A fitted model's guesses for real and hypothetical materials

[ML-DFT-r2SCAN] Fe13Si2 [P-1, no. 2], (1-11) slab: work function = 4.74 eV